Machine-learning estimates, not calculations

Fm-3m Al(110) on P21/c La2SiO5(100)
functional: ML-predicted r2SCAN+rVV10
remark: this method failed a lab check: work of separation
ideal work of separation (W_sep): 0.96 J m⁻²

LaRu2 (111)/ZrRu (111) interface
functional: ML-predicted r2SCAN+rVV10
ideal work of separation (W_sep): 3.53 J m⁻²

P4/mmm CuAu(101) on P63/mmc Ti2GaN(0001)
functional: ML-predicted r2SCAN+rVV10
ideal work of separation (W_sep): 4.12 J m⁻²

Cu3Au (111)/Mg4Nb2O9 (0001) interface
functional: ML-predicted r2SCAN+rVV10
remark: this method failed a lab check: work of separation
ideal work of separation (W_sep): 0.77 J m⁻²

Mn2Au (001)/tetragonal BaTiO3 (100) interface
functional: ML-predicted r2SCAN+rVV10
remark: this method failed a lab check: work of separation
ideal work of separation (W_sep): 2 J m⁻²

Ca3SiO (100)/NaF (100) interface
functional: ML-predicted r2SCAN+rVV10
ideal work of separation (W_sep): 0.45 J m⁻²

FeCo (110)/ZnIn2Se4 (100) interface
functional: ML-predicted r2SCAN+rVV10
remark: this method failed a lab check: work of separation
ideal work of separation (W_sep): 1.55 J m⁻²

YNi2 (100)/ZrAl3 (001) interface
functional: ML-predicted r2SCAN+rVV10
ideal work of separation (W_sep): 3.36 J m⁻²

Co2FeSi (110)/Pb2O3 (100) interface
functional: ML-predicted r2SCAN+rVV10
remark: this method failed a lab check: work of separation
ideal work of separation (W_sep): 2.25 J m⁻²

Pm-3m ErMg(110) on P6/mmm ZrB2(0001)
functional: ML-predicted r2SCAN+rVV10
ideal work of separation (W_sep): 4.21 J m⁻²

ZrGe2 (010)/YSi (010) interface
functional: ML-predicted r2SCAN+rVV10
ideal work of separation (W_sep): 2.47 J m⁻²

NdPt2 (100)/Bi2SiO5 (110) interface
functional: ML-predicted r2SCAN+rVV10
remark: this method failed a lab check: work of separation
ideal work of separation (W_sep): 2.64 J m⁻²